About these data: all values are estimated by a machine-learned model of the named method and are neither calculated nor measured. Some random noise has been added.

[estimated r2SCAN+rVV10] The relaxed adhesion energy (work per area to split the interface, minimized over which surface keeps the impurity) for Ir(001) on rock salt-type VN(110) with 0.95 ML of B trapped beneath the film (remark: this method has passed no lab check, and failed one on pairs that react) is 3.7 J/m2.
Entry for the Au(111)/NbN(001) (rock salt structure) boundary decorated with F at a dose of 2.8e14 cm^-2 (remark: this method has passed no lab check, and failed one on pairs that react): estimated r2SCAN+rVV10 relaxed interfacial work of separation = 0.96 J/m2.
In the case of the Sb(0001)/ruthenium diboride-type RuB2(110) interface with F at a coverage of 0.38 ML (remark: not checked against measurements), the work of separation after relaxation from estimated r2SCAN is about 0.5 J/m².
For Tl(0001) on MnP-type PtSi(011) with 2.6e14 atoms/cm² of N trapped beneath the film (remark: this method has passed no lab check, and failed one on pairs that react), we find the estimated r2SCAN+rVV10 interfacial work of separation to be 1.5 J/m².
As for the Ag(001)/NbSi2(11-21) (C40 structure) boundary decorated with an amount of C equivalent to 0.93 ML (remark: this method has passed no lab check, and failed one on pairs that react), the work of adhesion (energy per area to part the interface into relaxed surfaces, leaving the impurity where the energy is lower) with estimated r2SCAN+rVV10 comes out at 1.1 J/m2.
For the work of separation (relaxed, with the impurity staying on whichever surface gives the lower energy) of the Mo(110)/rock salt-type ZrN(110) interface after the addition of 12.4 atoms/nm² of B (remark: not checked against measurements), estimated r2SCAN yields about 3.76 J/m².
Next is the Pb(111)/YF3(111) (β-YF3 structure) junction incorporating 0.82 ML of N (remark: this method failed a lab check: a work of adhesion's change between two substrates), where estimated r2SCAN+rVV10 puts the separation energy per unit area (after relaxation, impurity kept on the side that minimizes the energy) at 0.5 J/m2.
Q: What is the estimated r2SCAN work of adhesion (energy per area to part the interface into relaxed surfaces, leaving the impurity where the energy is lower) for the Rh(111)/calcite-type CaCO3(10-14) stack with S at 0.46 monolayer coverage between the layers (remark: not checked against measurements)? A: about 0.00 J/m2.
For a system consisting of Ag(111) on SiO2(101) (α-cristobalite structure) with a sheet density of 1.3e15 B atoms per cm² between them (remark: not checked against measurements), the estimated r2SCAN impurity-modified work of separation is 0.15 J/m2.
In estimated r2SCAN, the relaxed work of adhesion associated with an interface holding 6.6e14 H atoms per square centimetre between Li(110) and rock salt-type HfC(110) (remark: not checked against measurements) is 2.4 J/m2.
The entry for B-ended aluminium diboride-type ScB2(11-21) coated with Sb(0001), with 5.7e14 atoms/cm² of Zr at the boundary (remark: not checked against measurements) records the estimated r2SCAN interfacial work of separation as 1.7 J/m².
In the case of an overlayer of Re(0001) on molybdenum disilicide-type MoSi2(001) with S at 0.86 monolayer coverage at the buried interface (remark: this method has passed no lab check, and failed one on pairs that react), the interfacial work of separation (both surfaces relaxed, impurity retained by the one that binds it more strongly) from estimated r2SCAN+rVV10 is about 1.58 J/m2.
Density functional theory with estimated r2SCAN puts the film-substrate work of separation (including relaxation, with the impurity remaining on the surface where it is more stable) for Pd(001) deposited over Al at a dose of 5.5e14 cm^-2 on MoO2(-101) (tugarinovite structure) (remark: not checked against measurements) at about 1.3 J/m².
For the relaxed separation energy per unit area of C-ended ζ-Fe2N-type W2C(110) coated with In(101), with Mn impurities at 3.8e14 cm⁻² at the boundary (remark: not checked against measurements), estimated r2SCAN yields 1.8 J/m².
